Estimated by a model fitted to DFT

Task: estimate the ML-predicted r2SCAN+rVV10 result for tetragonal MoO$_2$(001) with a TbZn(110) overlayer.
Answer: work of separation (WoS) 2.88 J m-2

Task: estimate the ML-predicted r2SCAN+rVV10 result for CuZn(110)/CoSi(001) (FeSi type) (remark: this method has passed no lab check, and failed one on pairs that react).
Answer: interfacial cleavage energy 2.99 J m-2

Q: What does ML-predicted r2SCAN+rVV10 give for Pnma NiSi(111) on I4/m Ti5Te4(100)?
A: The work of separation (WoS) is 1.3 J m-2.

Task: estimate the ML-predicted r2SCAN+rVV10 result for Pd(100) with a Fe(111) overlayer.
Answer: work of separation (WoS) 3.95 J m-2

Task: estimate the ML-predicted r2SCAN+rVV10 result for PdCoO$_2$(0001) with a V$_3$Ge(110) overlayer.
Answer: work of separation (WoS) 5.66 J m-2

Task: estimate the ML-predicted r2SCAN+rVV10 result for NbGe$_2$(10$\bar{1}$1) with a Nb$_4$N$_5$(100) overlayer.
Answer: work of separation (WoS) 2 J m-2

Task: estimate the ML-predicted r2SCAN+rVV10 result for Si$_3$Ge(110) [diamond structure (100)] with a Mo$_2$B(101) overlayer (remark: this method failed a lab check: work of separation).
Answer: work of separation (WoS) 3.42 J m-2

Q: What does ML-predicted r2SCAN+rVV10 give for BaPdS$_2$(110) with a HfB$_2$(10$\bar{1}$1) overlayer (remark: this method failed a lab check: work of separation)?
A: The work of separation (WoS) is 1.43 J m-2.